Machine-learning estimates, not calculations

1. P63/mmc Li3As(10-10) on I4/mmm Bi2O2Se(101): ML-r2SCAN+rVV10 work of separation 0.87 J/m²
2. Cmcm NiB(010) on Pnma SrSnO3(010): ML-r2SCAN+rVV10 (remark: this method failed a lab check: work of separation) work of separation 1.67 J/m²
3. Fm-3m Al(111) on Cmcm CaAg(010): ML-r2SCAN+rVV10 work of separation 1.49 J/m²
4. trigonal Ni$_2$In$_3$(0001) covered by B$_{27}$-TiB(101): ML-r2SCAN+rVV10 work of separation 3.13 J/m²